amorphous As4Te67Se29 by ML-r2SCAN+rVV10 (remark: a learned potential made the glass) -> mass density (ρ) 5.38 g cm⁻³
glassy Hf0.57Ga0.43O1.78 by ML-r2SCAN+rVV10 (remark: a learned potential made the glass) -> mass density (ρ) 7.83 g cm⁻³
glassy Ba0.54Te0.42Ta0.04O1.48 by ML-r2SCAN+rVV10 (remark: a learned potential made the glass) -> mass density (ρ) 5.38 g cm⁻³
glassy Si0.52Ti0.48O2 by ML-r2SCAN+rVV10 (remark: a learned potential made the glass) -> mass density (ρ) 2.83 g cm⁻³
amorphous Fe73Ni15Hf12 by ML-DFT-r2SCAN (remark: a learned potential made the glass) -> mass density (ρ) 9.17 g cm⁻³
glassy Zn0.34Zr0.1Ge0.43As0.13 by ML-r2SCAN+rVV10 (remark: a learned potential made the glass) -> mass density (ρ) 5.95 g cm⁻³
glassy B0.55Ti0.32Zr0.13O1.72 by ML-r2SCAN+rVV10 (remark: a learned potential made the glass) -> mass density (ρ) 3.16 g cm⁻³
glassy Nb0.29Sb0.43Te0.24Se0.04 by ML-r2SCAN+rVV10 (remark: a learned potential made the glass) -> mass density (ρ) 6.36 g cm⁻³
glassy silicon barium magnesium lutetium oxynitride (Ba/(Si+Ba+Mg+Lu) = 0.29, Mg/(Si+Ba+Mg+Lu) = 0.22, Lu/(Si+Ba+Mg+Lu) = 0.15, N/(N+O) = 0.18) by ML-r2SCAN+rVV10 (remark: a learned potential made the glass) -> mass density (ρ) 4.84 g cm⁻³
glassy Sn0.2Sb0.2Te0.39Se0.21 by ML-r2SCAN+rVV10 (remark: a learned potential made the glass) -> mass density (ρ) 5.77 g cm⁻³
glassy S-Ge (25 at.% Ge, balance S) by ML-r2SCAN+rVV10 (remark: a learned potential made the glass) -> mass density (ρ) 2.48 g cm⁻³
amorphous Mo39B57Si4 by ML-DFT-r2SCAN (remark: a learned potential made the glass) -> mass density (ρ) 7.42 g cm⁻³
amorphous Hf54Si37Ti9 oxide by ML-r2SCAN+rVV10 (remark: a learned potential made the glass) -> mass density (ρ) 6.13 g cm⁻³
glassy Ge0.45Sb0.15Te0.26Se0.14 by ML-r2SCAN+rVV10 (remark: a learned potential made the glass) -> mass density (ρ) 5.41 g cm⁻³
glassy Ge0.17Si0.06Te0.66Se0.11 by ML-r2SCAN+rVV10 (remark: a learned potential made the glass) -> mass density (ρ) 5.10 g cm⁻³
glassy Zr0.59Ti0.19Nb0.13Ta0.09O2.11 by ML-r2SCAN+rVV10 (remark: a learned potential made the glass) -> mass density (ρ) 5.42 g cm⁻³